Estimates, from a fitted model

For each compound: ML-estimated band gap [eV]; ML-estimated static dielectric constant
CuSbPbS1.27Se1.73 is 1.00, 41
RbCaI3 is 4.98, 7.1
Li0.2ZnCu1.8SnS4 is 1.47, 11
MoS0.12Se1.88 is 1.53, 14
RbCu0.4Zn0.6Cl3O6 is 2.65, 5.6
HfHg3Te2Cl6 is 2.75, 16
Eu2FeSi2O7 is 2.61, 9
Sm3MgCdAg3Te8 is 1.09, 17
Cs3Sb1.8Bi0.2Cl9 is 2.87, 12
SrAl2S4 (space group Cccm) is 4.98, 8
Na3Cu3W2S5F11 is 2.05, 7.4
ZrGeO3 is 3.24, 17
Sr1.8Ba0.2MnGe2S6O is 3.16, 9
K0.8Rb0.2H is 4.70, 9
KLa0.15Bi0.85Mo2O8 is 2.97, 20
PbNdO2Br (space group I4/mmm) is 3.32, 20
Cs0.15Rb8.85Bi13S24 is 1.30, 48
LaBi2BrO4 is 2.22, 26
PrGd3Te6 is 0.67, 22
Al0.1Ga0.9N is 3.55, 10
Cs3La3P4Se16 is 2.39, 11
Rb2Sn2Cd3S8 is 2.56, 9
Cs0.92Li0.08Tl0.9Cl3 is 2.53, 10
K3Nb2PSe11 is 1.58, 11